Surrogate-model predictions for real and hypothetical materials (not calculations):

crystal	symmetry	system	functional	remark	result
orthorhombic Ti5Si5Ni6Au4	Pnma, No. 62	-	ML-r²SCAN	-	incompressibility 179 GPa
hexagonal Sr2CoTaO6	P63/mmc, No. 194	-	ML-HSE	-	predicted energy gap 4.00 eV
Bi4Se3S3	R3m	(10-17) surface, from the bulk band edges	ML-HSE	-	ionization potential (IP) 5.48 eV
rhombohedral magnesium orthotellurate	R-3, No. 148	Mn substitutional on Mg (Mn_{Mg})	ML-DD-RSH-CAM	further charges may be stable	(0/+) donor level above the valence band 3.18 eV
interface of PbSnO3 with NaTa0.5Sb0.5O3 (substrate: La0.5Bi0.5Al0.5Sc0.5O3(001))	-	-	an ML model of a dielectric-dependent hybrid with spin–orbit coupling	this method failed a lab check	valence band step from NaTa0.5Sb0.5O3 to PbSnO3 1.28 eV
orthorhombic LiSrIn4	Immm, No. 71	(In_Li + Li_In) defect complex, charge: 0	ML-r²SCAN	-	antisite pair formation energy (nearby sites) 0.59 eV
glassy Ge0.4Se0.39Ga0.16Si0.05	-	-	ML-r2SCAN+D3	a learned potential made the glass	energy of formation -0.19 eV atom⁻¹
Si0.71875Ge0.28125/GaAs0.8125P0.1875 on GaSb(110)	-	-	ML-HSE06 with spin–orbit coupling	this method failed a lab check	conduction band step from Si0.71875Ge0.28125 to GaAs0.8125P0.1875 0.10 eV